A machine-learned model estimated all of the following values to approximate the stated functional; they are not calculations or measurements. Some random noise has been added.

Evaluating the dopant segregation energy (best interface site relative to the semiconductor interior, negative if the interface is preferred) for the W interstitial sitting between the ZrN (rock salt) film and the Ge(001) surface (remark: an idealized interface) with ML-predicted r2SCAN gives -2.6 eV.
The entry for S on the Ge sublattice located at the Ge(111)/Ni3Si boundary (remark: an idealized interface) records the ML-predicted r2SCAN bulk-to-interface transfer energy (dopant energy at the best interface site minus that in the semiconductor) as -3.5 eV.
As for Sn on the Si sublattice at the buried interface of Mg-covered Si(111) (remark: an idealized interface), the interface segregation energy (referenced to the dopant inside the semiconductor, negative if the best interface site attracts it) with ML-predicted r2SCAN comes out at -0.7 eV.
The ML-predicted r2SCAN data give the segregation energy per dopant atom for the Au interstitial at the plane of contact between Zn (hcp) and Si(001) (remark: an idealized interface) as about -2.7 eV.
Method: ML-predicted r2SCAN; property: segregation energy (energy change on moving the dopant from inside the semiconductor to its most stable interface site); structure: an interface between Ni and Si(001) containing interstitial Zr (remark: an idealized interface); value: -3.91 eV.
For the segregation energy (dopant energy at the best interface site minus that inside the semiconductor) for a single Al interstitial at the boundary between Si(110) and a film of Na (remark: an idealized interface), the ML-predicted r2SCAN value is -2.4 eV.
The ML-predicted r2SCAN value of the interface segregation energy (lowest-energy interface site minus semiconductor bulk site) for As at a site normally held by Ge at the interface of Ge(110) with an overlayer of ZrC (rock salt) (remark: an idealized interface) is -1.5 eV.
Density functional theory with ML-predicted r2SCAN puts the segregation energy per atom (most stable interface position minus a position inside the semiconductor) for CoSi2 on Ge(111) with the Nb interstitial at the interface (remark: an idealized interface) at about -3.5 eV.
At the ML-predicted r2SCAN level, the interfacial dopant segregation energy for an interstitial O atom at the plane of contact between amorphous SiO1.22N0.52 and Si(001) (remark: an idealized interface; a learned potential made the glass) is about -1.0 eV.
Q: What is the ML-predicted r2SCAN segregation energy (best interface site versus semiconductor bulk, negative values favour pile-up) for the Yb3Si5/Ge(001) heterointerface hosting P on the Ge sublattice (remark: an idealized interface)? A: -0.7 eV.
System: one Bi atom in place of a host Si atom at the interface of Si(001) with an overlayer of La5Si3 (remark: an idealized interface); functional: ML-predicted r2SCAN; bulk-to-interface transfer energy (dopant energy at the best interface site minus that in the semiconductor): -1.4 eV.
ML-predicted r2SCAN predicts the interfacial segregation energy for a single O interstitial at the interface between Er and Si(111) (remark: an idealized interface) to be about -3.40 eV.
The value we adopt for the ML-predicted r2SCAN dopant segregation energy (best interface site relative to the semiconductor interior, negative if the interface is preferred) of an extra Ni atom between lattice sites at the plane of contact between ZrSi and Ge(001) (remark: an idealized interface) is about -2.07 eV.
